Machine-learning estimates for materials that may not exist (not calculations):

Calculations on Y2AgGa (space group P4/mmm, no. 123) with ML-r2SCAN yield a plasma frequency of 3.66 eV. Calculations on GaSb/In0.25Al0.75Sb, coherently strained to (001)-oriented InAs with ML-HSE06 with spin–orbit coupling (remark: this method failed a lab check) yield a VBM of GaSb relative to In0.25Al0.75Sb of 0.25 eV. With ML-r2SCAN, we obtain for ScAsO4 (space group Cmmm) a static k value of 23.8. With ML-r2SCAN, we obtain for LaAg4Zn8 (space group I4/mmm) a bulk modulus B0 of 91 GPa. Calculations on Ga(SO4)Br (space group P21/c, no. 14) with ML-r²SCAN and HSE06 yield a static k value of 6.9. Calculations on In0.1875Al0.8125As0.5P0.5/In0.0625Al0.9375P, coherently strained to (001)-oriented AlP0.625Sb0.375 with ML-HSE06 with spin–orbit coupling (remark: this method failed a lab check) yield a CBM of In0.0625Al0.9375P relative to In0.1875Al0.8125As0.5P0.5 of -0.28 eV. Calculations on MoMnIrSi (space group P3) with ML-r2SCAN yield a plasma frequency of 1.62 eV. Calculations on Ge14Si5S43Te38 glass with ML-r²SCAN+rVV10 (remark: a learned potential made the glass) yield a mass density ρm of 3.93 g cm⁻³. With ML-r2SCAN, we obtain for Bi2Th5O13 (space group Cc, no. 9) a predicted Eg of 3.16 eV. Calculations on K4CrO5 (space group I4) with ML-r2SCAN yield an isotopically pure average lattice thermal conductivity at room temperature (r2SCAN, BTE) of 1.15 W m-1 K-1. Calculations on FrNa2SbS4 (space group I-42m) with ML-r²SCAN+rVV10 yield a bulk modulus B0 of 22.0 GPa. With ML-r²SCAN+rVV10, we obtain for Ba3SrCa8As8 (01-11) (space group P-3m1, no. 164) (from the bulk band edges) an E_vac − E_VBM of 3.38 eV. With ML-r²SCAN+rVV10 with HSE06 band edges, we obtain for CuZn(110) on ZrO2(210) (polar orthorhombic hafnia structure) an n-type Schottky barrier height of 1.96 eV. With ML-r2SCAN, we obtain for Sr4CdAg2Pd2Au2 (space group P21, no. 4) a heat of formation of -0.58 eV per atom. Calculations on BaSiSb2 (101) (space group I-42d, no. 122) with ML-r²SCAN+rVV10 yield a surface energy of 0.57 J m-2. With ML-r²SCAN+rVV10 with HSE06 band edges, we obtain for a Bi(01-12) contact on CrN(100) (remark: this method failed a lab check) an n-type Schottky barrier height of 0.61 eV. With ML-r²SCAN+rVV10, we obtain for K2LiScAs2 (space group Ibam, no. 72) a me* of 1.80 mₑ. Calculations on an Al-on-Hf substitution in Ag2HfTeO6 (space group R3, no. 146) with an ML model of the study of a defect (r²SCAN, against HSE06's band edges, with one trapped carrier's self-interaction removed) (remark: further charges may be stable) yield an energy of formation of the defect with the Fermi energy at the gap centre, in the growth limit that favours it of 1.21 eV. Calculations on a P-on-Si substitution in Cu2MgSiTe3S (space group Cm, no. 8) with ML-HSE06 (remark: further charges may be stable) yield a transition level ε(1+/0) measured from the VBM of 0.80 eV. Calculations on PtTi4N3 (20-23) (space group P63/mmc, no. 194) with ML-RPBE yield a DFT-RPBE adsorption energy E_ads of H of -0.72 eV. Calculations on the monolayer GaSe/PtTe interface with ML-r²SCAN+rVV10 with HSE06 band edges (remark: this method failed a lab check) yield an n-type Schottky barrier height of 1.36 eV. Calculations on 57La2O3–43Bi2O3 glass (mol%) with ML-r²SCAN+rVV10 (remark: a learned potential made the glass) yield a Young's modulus of 54 GPa. Calculations on the As–Si exchange defect in Si3Ni5Ag3Ge6As13 (space group P3m1, no. 156) (charge: 0) with ML-r2SCAN yield a defect formation energy E_form of a closely spaced antisite pair of 0.85 eV. Calculations on CeCo2Pd2Pt33 (space group C2221, no. 20) with ML-r2SCAN yield a plasma frequency of 3.74 eV. With ML-HSE06, we obtain for SrSc2TiS6 (space group Pnma, no. 62) a predicted Eg of 1.77 eV. Calculations on C7H5NO3S (space group P212121, no. 19) with ML-PBEsol+U yield a static k value of 4.19. Calculations on (Ac,Ag)Ox-inserted amorphous SiO2/HfO2 (inserted cations: 75% Ac, 25% Ag) with ML-r2SCAN (remark: a learned potential made the glass; this method failed a lab check; the HfO2 is largely crystalline) yield a threshold-voltage change (ΔVTH) of -0.802 V. With ML-r²SCAN+rVV10, we obtain for Sn(100)/TiAl-ended antiperovskite-structured Ti3AlC(001) (remark: this method failed a lab check) a work of separation W_sep of 2.04 J m-2. With ML-r²SCAN+rVV10, we obtain for amorphous In58Al33Li9 oxide (remark: a learned potential made the glass) a mass density ρm of 5.48 g cm⁻³. Calculations on 42.5TeO2–36.3GeO2–17.6TiO2–3.6Nb2O5 glass (mol%) with ML-r²SCAN with HSE06's shift (remark: a learned potential made the glass; this method failed a lab check) yield a predicted optical gap E_opt from Tauc extrapolation of 3.87 eV. With ML-HSE06 with spin–orbit coupling, we obtain for In0.6875Ga0.3125As/Al0.25Ga0.75As0.75Sb0.25 on AlAs0.5Sb0.5(001) (remark: this method failed a lab check) a CBM of Al0.25Ga0.75As0.75Sb0.25 relative to In0.6875Ga0.3125As of 0.59 eV. Calculations on In0.9375Al0.0625As0.375P0.625/AlAs0.8125P0.1875, coherently strained to (001)-oriented InP with ML-HSE06 with spin–orbit coupling (remark: this method failed a lab check) yield a VBM of In0.9375Al0.0625As0.375P0.625 relative to AlAs0.8125P0.1875 of 0.15 eV.